Within ML-r2SCAN+rVV10 with HSE06 band edges, a tin monoxide (001) (P4/nmm)/TbOBr (001) (P4/nmm) stack (remark: 4f levels left out) is found to have a CBO (SnO − TbOBr) of -1.82 eV.